Surrogate-model predictions

monoclinic HfO₂ (P2₁/c, No. 14), Cr–Na defect pair (Crᵢ–Na_Hf) by estimated HSE → binding energy (positive if they attract) (Na_Hf(-2) + Cr_i(+3) → Na_Hf–Cr_i(+1)) 3.51 eV